Surrogate-model predictions

ML-estimated r2SCAN+rVV10 gives cubic ZrIr3(111) grown on hcp Os(10-11) an interface separation energy of 6.17 J m⁻².
ML-estimated r2SCAN+rVV10 predicts that tetragonal V8N(110) grown on bcc Na(100) has an interface separation energy of 1.28 J m⁻².
ML-estimated r2SCAN+rVV10 predicts that CsCl-type NdZn(100) grown on rhombohedral Sb2Te2Se(0001) (remark: this method failed a lab check: work of separation) has an interface separation energy of 1.95 J m⁻².
ML-estimated r2SCAN+rVV10 gives orthorhombic ZrSi(111) grown on chalcopyrite MgGeP2(110) (remark: this method failed a lab check: work of separation) an interface separation energy of 1.73 J m⁻².
ML-estimated r2SCAN+rVV10 gives β-Ta2N(0001) grown on rhombohedral Ge4As2Te7(0001) (remark: this method failed a lab check: work of separation) an interface separation energy of 2.4 J m⁻².
ML-estimated r2SCAN+rVV10 gives monoclinic NbAs2(001) grown on trigonal SiO2(01-11) (remark: this method failed a lab check: work of separation) an interface separation energy of 1.94 J m⁻².
ML-estimated r2SCAN+rVV10 gives the Tl(0001)/MoO2(100) interface (remark: this method has passed no lab check, and failed one on pairs that react) a work of interfacial separation per unit area of 0.74 J m⁻².
ML-estimated r2SCAN+rVV10 predicts that La(001) on Si-ended Ti3SiC2(0001) (312 MAX structure) (remark: this method has passed no lab check, and failed one on pairs that react) has a work of interfacial separation per unit area of 3.13 J m⁻².
ML-estimated r2SCAN+rVV10 predicts that L12 VIr3(111) grown on tetragonal CoPt(100) has an interface separation energy of 4.55 J m⁻².
ML-estimated r2SCAN+rVV10 predicts that the Tl(0001)/RuB2(110) interface (remark: this method has passed no lab check, and failed one on pairs that react) has a work of interfacial separation per unit area of 1.54 J m⁻².
ML-estimated r2SCAN+rVV10 predicts that P-3m1 Ti2O(0001) on P21/m ZrTe3(001) has an interface separation energy of 2.29 J m⁻².
ML-estimated r2SCAN+rVV10 gives F-43m BAs(110) on P-43n Ag3PO4(110) an interface separation energy of 1.34 J m⁻².
ML-estimated r2SCAN+rVV10 predicts that fcc Pd(111) grown on orthorhombic Sr2Si(010) (remark: this method failed a lab check: work of separation) has an interface separation energy of 3.17 J m⁻².
ML-estimated r2SCAN+rVV10 gives rutile RuO2(110) grown on hexagonal MoC(10-10) an interface separation energy of 2.44 J m⁻².
ML-estimated r2SCAN+rVV10 gives monoclinic Lu2WO6(100) grown on cubic LaN(100) an interface separation energy of 1.47 J m⁻².
ML-estimated r2SCAN+rVV10 predicts that orthorhombic SrV2O6(001) grown on cubic CdSe(110) has an interface separation energy of 0.28 J m⁻².